Surrogate-model predictions

- SrZrO3/Ag0.5Na0.5Ta0.25Sb0.75O3 interface, pseudomorphic on LaIn0.25Y0.75O3(001): an ML model of a dielectric-dependent hybrid + spin-orbit coupling (remark: this method failed a lab check) valence band offset (SrZrO3 relative to Ag0.5Na0.5Ta0.25Sb0.75O3) -0.71 eV
- β-Al1.25In0.25Ga0.5O3/β-Al0.25Ga1.75O3 on β-Al0.25Ga1.75O3(010): an ML model of a dielectric-dependent hybrid + spin-orbit coupling (remark: this method failed a lab check) valence band offset (β-Al1.25In0.25Ga0.5O3 relative to β-Al0.25Ga1.75O3) -0.17 eV